Within ML-r2SCAN+U, orthorhombic BaLaCuTiO6 (space group Pma2, orthorhombic) is found to have a CBM effective mass of 1.30 m_0.
Within ML-r2SCAN+rVV10, Li4SiS4 (space group Cmcm) is found to have a CBM effective mass of 0.70 m_0.